According to ML-r2SCAN with HSE06's shift, a-Nb46Ag41S13 (at.%) (remark: a learned potential made the glass; this method failed a lab check) has an estimated Tauc gap of 2.26 eV.
At the ML-r2SCAN with HSE06's shift level, a-P2O5–ZrO2 (61.3 mol% P2O5, 38.7 mol% ZrO2) (remark: a learned potential made the glass; this method failed a lab check) shows an estimated Tauc gap of 5.91 eV.